Surrogate-model predictions

When Au migration by the interstitial mechanism in YOF (R-3m) (rhombohedral, charge -1) is calculated with ML-HSE06, the hopping barrier for long-range diffusion is 1.46 eV. We ran surrogate r2SCAN on the Re_Ga–V_Ga complex in the -2 charge state in GaN (P63mc) (wurtzite) and found that its migration barrier is 2.64 eV.